Surrogate-model predictions

estimated r2SCAN+rVV10 gives Pm-3m TiRu(100) on Fm-3m RbI(110) (remark: this method failed a lab check: work of separation) a work of separation of 0.7 J/m².

estimated r2SCAN+rVV10 predicts that β-Ta2N(10-10)/hexagonal Ti5Si3(10-10) has a work of separation of 4.9 J/m².

estimated r2SCAN+rVV10 gives tetragonal SnF4(001)/tetragonal BaTiO3(100) a work of separation of 0.7 J/m².

estimated r2SCAN+rVV10 gives orthorhombic CaTi2O4(001)/hexagonal Ru(10-10) a work of separation of 2.5 J/m².